Surrogate-model predictions

CoGa(110) (Pm-3m)/TlInS2(0001) (P63/mmc) stack; ML-estimated r2SCAN+rVV10 (remark: this method failed a lab check: work of separation); separation work 0.66 J/m2
TaN(100) (Fm-3m)/BaNiF6(10-10) (R-3m) stack; ML-estimated r2SCAN+rVV10 (remark: this method failed a lab check: work of separation); separation work 3.38 J/m2
K2SnCl6(110) (Fm-3m)/SiO2(100) (P41212) stack; ML-estimated r2SCAN+rVV10; separation work 1.19 J/m2
Pt2Ge3(100) (Pnma)/Cs(110) (Im-3m) stack; ML-estimated r2SCAN+rVV10; separation work 1.09 J/m2
Pm-3m TlCl(100) on I-4 Cu2ZnGeTe4(001); ML-estimated r2SCAN+rVV10; separation work 0.29 J/m2
interface between Au(001) and YPO4(100); ML-estimated r2SCAN+rVV10 (remark: this method failed a lab check: a work of adhesion's change between two substrates); ideal work of separation (W_sep) 0.67 J/m2
HfSi(110) (Pnma)/Ca3Ti2O7(100) (Cmc21) stack; ML-estimated r2SCAN+rVV10 (remark: this method failed a lab check: work of separation); separation work 1.15 J/m2
TlAsS2(001) (P21/c)/Ba2TiO4(001) (P21/c) stack; ML-estimated r2SCAN+rVV10; separation work 0.57 J/m2
Nd(0001) (P63/mmc)/InTe(110) (Fm-3m) stack; ML-estimated r2SCAN+rVV10; separation work 1.85 J/m2
Cr(100) (Im-3m)/Na(110) (Im-3m) stack; ML-estimated r2SCAN+rVV10; separation work 1.04 J/m2
Co(0001) on CaWO4(001) (scheelite structure); ML-estimated r2SCAN+rVV10 (remark: this method failed a lab check: a work of adhesion's change between two substrates); ideal work of separation (W_sep) 0.98 J/m2
Nb3Sn(110) (Pm-3n)/NdZn(110) (Pm-3m) stack; ML-estimated r2SCAN+rVV10; separation work 3.12 J/m2
interface between V(110) and Hf-ended SrHfO3(010); ML-estimated r2SCAN+rVV10 (remark: this method failed a lab check: a work of adhesion's change between two substrates); ideal work of separation (W_sep) 2.02 J/m2
Ti2InN(0001) (P63/mmc)/MgAu(111) (Pm-3m) stack; ML-estimated r2SCAN+rVV10; separation work 3.3 J/m2
FePt(001) (P4/mmm)/Ca2SnO4(101) (Pbam) stack; ML-estimated r2SCAN+rVV10 (remark: this method failed a lab check: work of separation); separation work 1.39 J/m2
CdTe(100) (F-43m)/ZrSe2(0001) (P-3m1) stack; ML-estimated r2SCAN+rVV10; separation work 0.27 J/m2
AuZn(100) (Pm-3m)/ThSe(100) (Fm-3m) stack; ML-estimated r2SCAN+rVV10; separation work 1.73 J/m2
Ni(001) on RuSi(110) (caesium chloride structure); ML-estimated r2SCAN+rVV10 (remark: this method has passed no lab check, and failed one on pairs that react); ideal work of separation (W_sep) 4.24 J/m2
LiZn(111) (Fd-3m)/FeRh(110) (Pm-3m) stack; ML-estimated r2SCAN+rVV10; separation work 2.25 J/m2
interface between Y(0001) and LaInO3(001); ML-estimated r2SCAN+rVV10 (remark: this method failed a lab check: a work of adhesion's change between two substrates); ideal work of separation (W_sep) 4.1 J/m2
ErAs(100) (Fm-3m)/K2SiF6(111) (Fm-3m) stack; ML-estimated r2SCAN+rVV10 (remark: this method failed a lab check: work of separation); separation work 0.43 J/m2
Cmcm ZrSi2(010) on P-3m1 Sb2Te(0001); ML-estimated r2SCAN+rVV10; separation work 1.51 J/m2
W5Si3(101) (I4/mcm)/Hf3Ge2(110) (P4/mbm) stack; ML-estimated r2SCAN+rVV10; separation work 4.41 J/m2
Au(001) on Ti-ended Ti2AlN(0001) (211 MAX structure); ML-estimated r2SCAN+rVV10 (remark: this method has passed no lab check, and failed one on pairs that react); ideal work of separation (W_sep) 4.43 J/m2
ScPt(110) (Pm-3m)/Y4C5(010) (Pbam) stack; ML-estimated r2SCAN+rVV10; separation work 2.52 J/m2
Pm-3m TmIn3(111) on P-6m2 MoP(0001); ML-estimated r2SCAN+rVV10; separation work 3.62 J/m2
Cmcm CaAg(010) on C2/m AlNbO4(110); ML-estimated r2SCAN+rVV10 (remark: this method failed a lab check: work of separation); separation work 1.36 J/m2
Pca21 ZrO2(100) on Pa-3 MgTe2(100); ML-estimated r2SCAN+rVV10; separation work 0.64 J/m2
AuZn(100) (Pm-3m)/ScSb(100) (Fm-3m) stack; ML-estimated r2SCAN+rVV10; separation work 1.46 J/m2
PdGe(101) (Pnma)/Ti(0001) (P63/mmc) stack; ML-estimated r2SCAN+rVV10; separation work 3.84 J/m2
ErMg(100) (Pm-3m)/LaGaO3(001) (Pnma) stack; ML-estimated r2SCAN+rVV10 (remark: this method failed a lab check: work of separation); separation work 2.62 J/m2
I4/mcm Pt3Ge(101) on I4/mmm TiH2(101); ML-estimated r2SCAN+rVV10; separation work 2.96 J/m2